Machine-learning estimates for possibly hypothetical materials (not simulated directly).

Task: estimate the ML-r²SCAN result for LaMnRhGe$_2$ (I$\bar{4}$m2).
Answer: log moment slope with log volume 0.55